Predictions of a model fitted to DFT for possibly hypothetical materials (not first-principles results).

When amorphous boron barium tin oxynitride (Ba/(B+Ba+Sn) = 0.35, Sn/(B+Ba+Sn) = 0.27, N/(N+O) = 0.67) is calculated with ML-r2SCAN meta-GGA (remark: a learned potential made the glass), the static relative permittivity ε$_r$ is 14.2. We ran ML-r2SCAN meta-GGA on amorphous Zr60Hf19Al15Si6 oxynitride with 15% N (remark: a learned potential made the glass) and found that its static relative permittivity ε$_r$ is 21.0. When amorphous magnesium strontium oxynitride (Sr/(Mg+Sr) = 0.07, N/(N+O) = 0.65) is calculated with ML-r2SCAN meta-GGA (remark: a learned potential made the glass), the static relative permittivity ε$_r$ is 12.1. When amorphous La$_{0.62}$Ti$_{0.23}$Ba$_{0.15}$O$_{1.54}$ is calculated with ML-r2SCAN meta-GGA (remark: a learned potential made the glass), the static relative permittivity ε$_r$ is 22.4. When amorphous Hf$_{0.1}$As$_{0.16}$C$_{0.08}$H$_{0.66}$ (ρ = 2.217 g/cm³) is calculated with ML-r2SCAN meta-GGA (remark: a learned potential made the glass), the static relative permittivity ε$_r$ is 12.5. When amorphous Hf$_{0.78}$Zr$_{0.16}$Al$_{0.06}$O$_{1.97}$ is calculated with ML-r2SCAN meta-GGA (remark: a learned potential made the glass), the static relative permittivity ε$_r$ is 19.5. We ran ML-r2SCAN meta-GGA on amorphous La81Ta13Hf6 oxide (remark: a learned potential made the glass) and found that its static relative permittivity ε$_r$ is 25.6. When amorphous Ag69Si21W10 oxide is calculated with ML-r2SCAN meta-GGA (remark: a learned potential made the glass), the static relative permittivity ε$_r$ is 13.8. We ran ML-r2SCAN meta-GGA on amorphous Si56La37B7 oxynitride with 19% N (remark: a learned potential made the glass) and found that its static relative permittivity ε$_r$ is 12.7. When amorphous Nb$_{0.12}$Sn$_{0.09}$Se$_{0.79}$ is calculated with ML-r2SCAN meta-GGA (remark: a learned potential made the glass), the static relative permittivity ε$_r$ is 12.8. We ran ML-r2SCAN meta-GGA on amorphous Si37La33Al30 oxide (remark: a learned potential made the glass) and found that its static relative permittivity ε$_r$ is 11.7. When amorphous B33H30N37 at 2.489 g/cm³ is calculated with ML-r2SCAN meta-GGA (remark: a learned potential made the glass), the static relative permittivity ε$_r$ is 6.79. When amorphous Ta35Ag28Sc20Ti17 oxide is calculated with ML-r2SCAN meta-GGA (remark: a learned potential made the glass), the static relative permittivity ε$_r$ is 21.7. We ran ML-r2SCAN meta-GGA on amorphous Al55Ca38Si7 oxynitride with 5% N (remark: a learned potential made the glass) and found that its static relative permittivity ε$_r$ is 9.9. We ran ML-r2SCAN meta-GGA on amorphous Al$_{0.41}$Hf$_{0.34}$P$_{0.14}$Mg$_{0.11}$O$_{1.76}$ (remark: a learned potential made the glass) and found that its static relative permittivity ε$_r$ is 10.9. When amorphous Hf54Zr22Al21Ti3 oxide is calculated with ML-r2SCAN meta-GGA (remark: a learned potential made the glass), the static relative permittivity ε$_r$ is 18.4. We ran ML-r2SCAN meta-GGA on amorphous silicon aluminum oxynitride (Al/(Si+Al) = 0.31, N/(N+O) = 0.43) (remark: a learned potential made the glass) and found that its static relative permittivity ε$_r$ is 7.20. When amorphous Zn62Ga27In11 oxide is calculated with ML-r2SCAN meta-GGA (remark: a learned potential made the glass), the static relative permittivity ε$_r$ is 12.7. We ran ML-r2SCAN meta-GGA on amorphous silicon boron oxynitride (B/(Si+B) = 0.13, N/(N+O) = 0.92) (remark: a learned potential made the glass) and found that its static relative permittivity ε$_r$ is 8.0. When amorphous 78.6Al2O3-14.3TiO2-7.1HfO2 (mol%) is calculated with ML-r2SCAN meta-GGA (remark: a learned potential made the glass), the static relative permittivity ε$_r$ is 10.0. When amorphous Zn$_{0.53}$In$_{0.24}$W$_{0.15}$Si$_{0.08}$O$_{1.5}$ is calculated with ML-r2SCAN meta-GGA (remark: a learned potential made the glass), the static relative permittivity ε$_r$ is 13.9. When amorphous Si$_{0.65}$Sc$_{0.35}$O$_{1.82}$ is calculated with ML-r2SCAN meta-GGA (remark: a learned potential made the glass), the static relative permittivity ε$_r$ is 7.40. We ran ML-r2SCAN meta-GGA on amorphous Ge$_{0.3}$As$_{0.23}$Te$_{0.47}$ (remark: a learned potential made the glass) and found that its static relative permittivity ε$_r$ is 22.6. When amorphous Ta$_{0.46}$Bi$_{0.31}$La$_{0.15}$Ga$_{0.08}$O$_{1.96}$ is calculated with ML-r2SCAN meta-GGA (remark: a learned potential made the glass), the static relative permittivity ε$_r$ is 22.6. When amorphous Zn34Se4S30Te32 is calculated with ML-r2SCAN meta-GGA (remark: a learned potential made the glass), the static relative permittivity ε$_r$ is 16.6. When amorphous Nb$_{0.13}$As$_{0.33}$Se$_{0.54}$ is calculated with ML-r2SCAN meta-GGA (remark: a learned potential made the glass), the static relative permittivity ε$_r$ is 13.2. When amorphous Ge22Sb63S5Te10 is calculated with ML-r2SCAN meta-GGA (remark: a learned potential made the glass), the static relative permittivity ε$_r$ is 38.7. When amorphous In67As13Ga12Si8 oxide is calculated with ML-r2SCAN meta-GGA (remark: a learned potential made the glass), the static relative permittivity ε$_r$ is 13.7. When amorphous Si$_{0.16}$Se$_{0.29}$S$_{0.55}$ is calculated with ML-r2SCAN meta-GGA (remark: a learned potential made the glass), the static relative permittivity ε$_r$ is 5.24. We ran ML-r2SCAN meta-GGA on amorphous Si72Y28 oxynitride with 31% N (remark: a learned potential made the glass) and found that its static relative permittivity ε$_r$ is 9.5. When amorphous Si$_{0.47}$P$_{0.08}$Se$_{0.45}$ is calculated with ML-r2SCAN meta-GGA (remark: a learned potential made the glass), the static relative permittivity ε$_r$ is 8.3. When amorphous Ti$_{0.89}$Te$_{0.11}$O$_2$ is calculated with ML-r2SCAN meta-GGA (remark: a learned potential made the glass), the static relative permittivity ε$_r$ is 30.3.